# Estimates from a network trained on simulations for possibly hypothetical materials (not first-principles results)

ML-r2SCAN+rVV10 run on C6H2PO2F5 (P21) finished: CBM effective mass = 5.5 mₑ
ML-HSE06 with spin-orbit coupling where it matters run on Ag2S4O11 (P-1) finished: CBM effective mass = 3.8 mₑ
ML-r2SCAN+rVV10 run on CuBiP2Te6 (P-31c) finished: CBM effective mass = 0.32 mₑ
ML-r2SCAN, without spin-orbit coupling, over all directions run on Ti5Mg4SiO16 (Cm) finished: CBM effective mass = 3.2 mₑ
ML-r2SCAN+rVV10 run on Si15H18INO (P-1) finished: CBM effective mass = 2.33 mₑ
ML-r2SCAN+rVV10 run on BeCdTe2 (Cc) finished: CBM effective mass = 0.39 mₑ
ML-r²SCAN run on AlGaCdS4 (I-4) finished: CBM effective mass = 0.28 mₑ
ML-r2SCAN+rVV10 run on SmLiTe2 (R-3m) finished: CBM effective mass = 0.41 mₑ